According to ML-r²SCAN, Pd₁₁BaGe (C2/m) has a plasma energy of 2.9 eV.
At the ML-r²SCAN level, Cu₇Sn (Fm3̄m) shows a plasma energy of 7.1 eV.
At the ML-r²SCAN level, SnCu₅Mg₄ (P4/mmm) shows a plasma energy of 6.7 eV.
At the ML-r²SCAN level, Zn₁₂Ba (I4/mmm) shows a plasma energy of 5.5 eV.
At the ML-r2SCAN+rVV10 level, Bi₄RhTe (C2/c) shows a plasma energy of 2.8 eV.
According to ML-r²SCAN, GaIn₆Cd₆Mg₅Ca₂ (Cmmm) has a plasma energy of 5.3 eV.
According to ML-r²SCAN, Sn₄GaAu₃La₂ (P4̄m2) has a plasma energy of 3.3 eV.
According to ML-r²SCAN, Y4ZnGa2Ni8Pd (C2) has a plasma energy of 2.6 eV.
At the ML-r²SCAN level, EuNp₆N₁₂ (R3̄) shows a plasma energy of 0.8 eV.
According to ML-r²SCAN, Tc₇C₃ (P6₃mc) has a plasma energy of 2.5 eV.
At the ML-r²SCAN level, Th₅O₂C₃ (R3̄m) shows a plasma energy of 4.0 eV.
According to ML-r²SCAN, SrSbF₆ (Fm3̄m) has a plasma energy of 1.2 eV.
At the ML-r²SCAN level, In₃Ag₂NiMg₃ (P6̄2m) shows a plasma energy of 5.6 eV.
According to ML-r²SCAN, Sn₂In₈Pd (C2/m) has a plasma energy of 5.7 eV.
According to ML-r²SCAN, Y₄SiSeS₂ (P2/m) has a plasma energy of 4.2 eV.
At the ML-r²SCAN level, Zn₄Sc₁₂B₃P (Amm2) shows a plasma energy of 1.6 eV.
According to ML-r²SCAN, Y₄Co₃Ge₈Ir₂Pd₃ (C2/m) has a plasma energy of 2.7 eV.
At the ML-r2SCAN+rVV10 level, BiIn₂Te (P6̄2c) shows a plasma energy of 4.4 eV.
According to ML-r²SCAN, TiNiSn2 (P4/nmm) has a plasma energy of 3.6 eV.
At the ML-r²SCAN level, Ti2NbTl (Cmcm) shows a plasma energy of 2.6 eV.
According to ML-r²SCAN, MgZn2In (P4/nmm) has a plasma energy of 7.9 eV.
At the ML-r²SCAN level, ScHf₅Sb₃ (P6₃/mcm) shows a plasma energy of 2.7 eV.
According to ML-r²SCAN, InY (I4/mmm) has a plasma energy of 3.6 eV.
According to ML-r²SCAN, Co₂MnSrBaAs₂O₂ (I4mm) has a plasma energy of 2.2 eV.
According to ML-r²SCAN, ordered CoMg₀.₅Zn₄.₅ (Pmm2) has a plasma energy of 3.4 eV.
At the ML-r²SCAN level, Mg₂La₂Sb₃P (Cmmm) shows a plasma energy of 3.0 eV.
According to ML-r²SCAN, Ga₃ZnNb₃Se₈ (Pm) has a plasma energy of 1.5 eV.
At the ML-r²SCAN level, Ga4W3N10 (I4/mmm) shows a plasma energy of 2.3 eV.
According to ML-r²SCAN, Pt₅Si₃ (P6₃/mcm) has a r2SCAN plasma frequency of 3.9 eV.
At the ML-r2SCAN, from the Fermi surface level, ScMgZn3 (Cmcm) shows a mean plasma energy ħω_p of 4.6 eV.
At the ML-r²SCAN level, ZrMnBN (P4/nmm) shows a plasma energy of 2.7 eV.
According to ML-r2SCAN+rVV10, Ag3Ge2Bi2 (P4mm) has a plasma energy of 5.4 eV.